Surrogate-model predictions

zinc-blende Si0.5Ge0.5, defect pair of Mg replacing Si and Li in an interstitial position (Mg_Si–Li_i), an ordered alloy by estimated HSE => E_bind (positive if bound) for EF = Ev + Eg/2 0.88 eV
3C-carborundum, defect pair of P replacing Si and Li in an interstitial position (P_Si–Li_i) by ML-estimated HSE => E_bind (positive if bound) for (P_Si-Li_i)^{••} from P_Si^{•} + Li_i^{•} -0.53 eV
theta-aluminum(III) oxide, defect pair of B replacing Al and Mn replacing Al (B_Al–Mn_Al) by ML-HSE => E_bind (positive if bound) for p-type limit, EF = Ev -0.27 eV
wurtzite ZnO in P63mc, Ga on Zn's site next to interstitial Co by ML-estimated HSE => E_bind (positive if bound) for neutral pair from neutral constituents -0.65 eV